Neural-network predictions for possibly hypothetical materials (not simulated directly):

* Ga4 Nd1 Ni1 (Cmcm): ML-DFT (r2SCAN) modulus of elasticity in shear 52 GPa
* Ge3 Rh8 Sb4 Sn1 (C2/m): ML-r2SCAN+rVV10 modulus of elasticity in shear 67 GPa
* Ga5 Ru2 Sc1 (P4₂/m): ML-DFT (r2SCAN) modulus of elasticity in shear 64 GPa
* Hf1 Mg1 Ni4 (F-43m): ML-DFT (r2SCAN) modulus of elasticity in shear 82 GPa
* Cu2 Mg1 S1 Se3 Si1 (P1): ML-r2SCAN+rVV10 modulus of elasticity in shear 27 GPa
* Fe1 Ni3 S8 (R-3): ML-DFT (r2SCAN) modulus of elasticity in shear 81 GPa
* Al4 Ga4 Rh3 Ru4 Sn1 (F-43m): ML-DFT (r2SCAN) modulus of elasticity in shear 102 GPa
* F6 H1 Hg1 K1 (C2): ML-DFT (r2SCAN) modulus of elasticity in shear 8 GPa
* MoVSnC (Cmm2): ML-DFT (r2SCAN) modulus of elasticity in shear 77 GPa
* B4 Ru5 Y2 (Fmmm): ML-DFT (r2SCAN) modulus of elasticity in shear 78 GPa
* Ba2 Ca4 Rh1 (I4/mmm): ML-DFT (r2SCAN) modulus of elasticity in shear 10 GPa
* Ca1 Se1 Te1 Zn1 (P3m1): ML-r2SCAN+rVV10 modulus of elasticity in shear 9 GPa